Output of a DFT surrogate for possibly hypothetical materials.

Crystal, Symmetry, Case, Functional, Ionisation energy [eV]
Na8As2Te(011) slab, "Immm, orthorhombic", from the bulk band edges, ML-r2SCAN+rVV10, 2.77